Machine-learning estimates for materials that may not exist.

Crystal & Symmetry & Method & Mean phonon frequency [cm-1] \\
\hline
Mg$_2$Sb$_2$O$_7$ & No. 227 & ML-r2SCAN+U & 392 \\
Ba$_2$MnZn$_2$As$_2$O$_2$ & No. 139 & ML-DFT (r2SCAN) & 169 \\
calcium lead aluminum chloride (Ca$_2$PbAlCl$_9$) & No. 2 & ML-r2SCAN+rVV10 & 170 \\
AlTaO4 & Pmma & ML-DFT (r2SCAN) & 427 \\
Na3TaS4 & Pnma & ML-r2SCAN+rVV10 & 184 \\
Be$_2$Si$_5$N$_8$ & No. 9 & ML-DFT (r2SCAN) & 629 \\
Sr2NH & R-3m & ML-r2SCAN+rVV10 & 307 \\
bismuth sulfide (Bi$_3$S$_5$) & No. 11 & ML-r2SCAN+rVV10 & 154 \\